compound & space group & theory & ionic dielectric constant ε$_{ion}$ \\
\hline
In2GaAlS6 & C2/c & ML-r2SCAN and PBEsol+U & 5.8 \\
tetragonal CrSnSbO$_6$ & P4$_2$nm & ML-r2SCAN+U and HSE06 & 6.4 \\
orthorhombic ZnAuF$_7$ & Imma & ML-r2SCAN & 2.40 \\
orthorhombic LuPO$_3$ & Pnma & ML-r2SCAN+U and HSE06 & 8.2 \\
triclinic barium digermanate & P$\bar{1}$ & ML-r2SCAN & 8.3 \\
orthorhombic Mn$_2$InCr$_3$S$_8$ & Pna2$_1$ & ML-r2SCAN and HSE06 & 3.73 \\
monoclinic strontium magnesium disilicate & P2$_1$/c & ML-r2SCAN & 5.5 \\
Sr2YLi5S6 & C2/m & ML-r2SCAN & 7.1 \\
SiCaMnGaO5 & C2, no. 5 & ML-r2SCAN+U and HSE06 & 7.5 \\
monoclinic Sn$_2$O$_3$(OH)$_2$ & C2/m & ML-r2SCAN+U+rVV10 and HSE06 & 4.7 \\
monoclinic Sr$_7$NbSi$_2$N$_9$ & P2$_1$/m & ML-r2SCAN & 14.1 \\
Tm2ScBiPb2O12 & Pna21 & ML-r2SCAN & 13.5 \\
monoclinic CaAl$_2$SiO$_6$ & C2/c & ML-r2SCAN & 4.57 \\
K2Cu2(P2O7)F2 & C2/c & ML-PBEsol+U & 4.43 \\
rhombohedral RuC$_2$S$_2$O$_6$F$_6$ & R$\bar{3}$ & ML-r2SCAN and r2SCAN+rVV10 & 1.17 \\
monoclinic Sr$_2$Mn(OH)$_6$ & P2$_1$/c & ML-r2SCAN+U and HSE06 & 10.4 \\
hexagonal TiMo$_2$Se$_6$ & P$\bar{6}$m2 & ML-r2SCAN and r2SCAN+rVV10 & 0.55 \\
tetragonal Al$_2$TeS$_2$ & I4$_1$md & ML-r2SCAN and r2SCAN+rVV10 & 2.21 \\
Sr8VSb4P3O24 & Cmc21 & ML-r2SCAN+U and HSE06 & 11.7 \\
rhombohedral CaGe$_2$S$_2$O$_6$F$_6$ & R$\bar{3}$ & ML-r2SCAN and r2SCAN+rVV10 & 3.38 \\
tetragonal NaMnAs & P4/nmm & ML-r2SCAN and HSE06 & 4.13 \\
rhombohedral bismuth oxyfluoride & R3 & ML-r2SCAN and r2SCAN+rVV10 & 23.9 \\
orthorhombic Cs$_2$Zn$_3$S$_4$ & Ibam & ML-r2SCAN & 4.51 \\
monoclinic Ag$_3$SeS$_3$NO$_{12}$ & Cc & ML-r2SCAN and HSE06 & 5.5 \\